Machine-learning estimates, not calculations

* α-quartz SiO2, P on Si's site next to interstitial N: surrogate HSE06 stabilization energy of the pair in P_Si(+1) + N_i(-1) → P_Si–N_i(0) 2.11 eV